Estimated by a model fitted to DFT

Q: What does ML-estimated r2SCAN+rVV10 give for a film of tetragonal CuAl$_2$(110) on monoclinic Ni$_3$Sn$_4$(001)?
A: The work of separation per unit area is 2 J m⁻².

Task: estimate the ML-estimated r2SCAN+rVV10 result for a film of tetragonal LaOBr(001) on orthorhombic LaInO$_3$(100).
Answer: work of separation per unit area 0.5 J m⁻²

Q: What does ML-estimated r2SCAN+rVV10 give for I-42d AgAlSe2(101) on I-42d AgInS2(101)?
A: The work of separation per unit area is 0.9 J m⁻².

Q: What does ML-estimated r2SCAN+rVV10 give for a film of cubic Cu$_3$TaSe$_4$(100) on cubic ZnGa$_2$O$_4$(100)?
A: The work of separation per unit area is 1.2 J m⁻².

Q: What does ML-estimated r2SCAN+rVV10 give for a film of fcc Pt(100) on trigonal Ni$_2$In$_3$(01-11)?
A: The work of separation per unit area is 3.4 J m⁻².

Q: What does ML-estimated r2SCAN+rVV10 give for a film of tetragonal Zr$_2$Si(101) on CsCl-type PrHg(100)?
A: The work of separation per unit area is 2.6 J m⁻².

Task: estimate the ML-estimated r2SCAN+rVV10 result for I4/mmm Gd2BiO2(001) on R-3m BaTiF6(11-20) (remark: this method failed a lab check: work of separation).
Answer: work of separation per unit area 2.1 J m⁻²

Task: estimate the ML-estimated r2SCAN+rVV10 result for a film of orthorhombic Ru$_4$Si$_3$(001) on orthorhombic GeAsSe(001) (remark: this method failed a lab check: work of separation).
Answer: work of separation per unit area 1 J m⁻²

Q: What does ML-estimated r2SCAN+rVV10 give for a film of cubic Nb$_3$Ge(100) on cubic LaPb$_3$(111)?
A: The work of separation per unit area is 2.2 J m⁻².

Q: What does ML-estimated r2SCAN+rVV10 give for a film of tetragonal Sr$_4$As$_2$O(001) on orthorhombic BaBr$_2$(100)?
A: The work of separation per unit area is 0.5 J m⁻².

Task: estimate the ML-estimated r2SCAN+rVV10 result for a film of monoclinic TaTe$_2$(20-1) on orthorhombic Ag$_3$Sn(001).
Answer: work of separation per unit area 0.7 J m⁻²

Q: What does ML-estimated r2SCAN+rVV10 give for P-3m1 MgBr2(0001) on P-3m1 Ge2Sb2Te5(0001)?
A: The work of separation per unit area is 0.2 J m⁻².

Task: estimate the ML-estimated r2SCAN+rVV10 result for Pm-3m RuAl(100) on Pmmn Cu3Ge(100).
Answer: work of separation per unit area 4 J m⁻²

Task: estimate the ML-estimated r2SCAN+rVV10 result for P63/mmc MoS2(0001) on Pnma SrTa2O6(100).
Answer: work of separation per unit area 0.3 J m⁻²

Task: estimate the ML-estimated r2SCAN+rVV10 result for a film of C49 ZrSi$_2$(010) on trigonal SrSb$_2$O$_6$(10-12) (remark: this method failed a lab check: work of separation).
Answer: work of separation per unit area 2.8 J m⁻²

Q: What does ML-estimated r2SCAN+rVV10 give for P63/mmc Hf(10-11) on P63/mmc NiAs(10-11)?
A: The work of separation per unit area is 4 J m⁻².

Task: estimate the ML-estimated r2SCAN+rVV10 result for P63/mmc Be(0001) on P-6m2 WN(0001).
Answer: work of separation per unit area 5.2 J m⁻²

Task: estimate the ML-estimated r2SCAN+rVV10 result for R-3m KLaTe2(0001) on Fm-3m Be2C(111).
Answer: work of separation per unit area 0.1 J m⁻²

Task: estimate the ML-estimated r2SCAN+rVV10 result for P4/mmm TiAl(001) on Im-3m W(111).
Answer: work of separation per unit area 4.9 J m⁻²

Q: What does ML-estimated r2SCAN+rVV10 give for a film of cubic CaSe(100) on cubic Rb$_2$Se(110)?
A: The work of separation per unit area is 0.4 J m⁻².

Task: estimate the ML-estimated r2SCAN+rVV10 result for a film of hexagonal Ru$_7$B$_3$(0001) on orthorhombic Y$_3$TaO$_7$(110) (remark: this method failed a lab check: work of separation).
Answer: work of separation per unit area 2.4 J m⁻²

Task: estimate the ML-estimated r2SCAN+rVV10 result for a film of B2 TiRe(100) on monoclinic BiSe$_2$(10-1) (remark: this method failed a lab check: work of separation).
Answer: work of separation per unit area 3.4 J m⁻²

Q: What does ML-estimated r2SCAN+rVV10 give for R-3m PdCoO2(0001) on Cmcm ZrSi2(021)?
A: The work of separation per unit area is 5 J m⁻².

Q: What does ML-estimated r2SCAN+rVV10 give for a film of tetragonal WSi$_2$(101) on hexagonal WC(10-10)?
A: The work of separation per unit area is 3.8 J m⁻².

Q: What does ML-estimated r2SCAN+rVV10 give for a film of α-BiTaO$_4$(110) on hexagonal BaAgSb(10-12)?
A: The work of separation per unit area is 1.4 J m⁻².

Task: estimate the ML-estimated r2SCAN+rVV10 result for a film of fluorite-type NiSi$_2$(111) on orthorhombic GeSe(100) (remark: this method failed a lab check: work of separation).
Answer: work of separation per unit area 0.7 J m⁻²

Q: What does ML-estimated r2SCAN+rVV10 give for Fd-3m SrPd2(100) on Pca21 CoAsS(010) (remark: this method failed a lab check: work of separation)?
A: The work of separation per unit area is 1.8 J m⁻².

Task: estimate the ML-estimated r2SCAN+rVV10 result for a film of fcc Co(111) on trigonal MgCl$_2$(0001) (remark: this method failed a lab check: work of separation).
Answer: work of separation per unit area 0.3 J m⁻²

Q: What does ML-estimated r2SCAN+rVV10 give for Pm-3m NiAl(110) on Pm-3m Ba3SnO(100)?
A: The work of separation per unit area is 1.6 J m⁻².

Q: What does ML-estimated r2SCAN+rVV10 give for a film of loellingite FeAs$_2$(001) on orthorhombic CaZrO$_3$(001)?
A: The work of separation per unit area is 1.3 J m⁻².

Task: estimate the ML-estimated r2SCAN+rVV10 result for a film of cubic TiC(100) on monoclinic TaAs$_2$(20-1).
Answer: work of separation per unit area 1.3 J m⁻²

Task: estimate the ML-estimated r2SCAN+rVV10 result for a film of monoclinic Sr$_2$Ru$_3$O$_{10}$(10-1) on oP$_{10}$-CrB$_4$(100).
Answer: work of separation per unit area 4.4 J m⁻²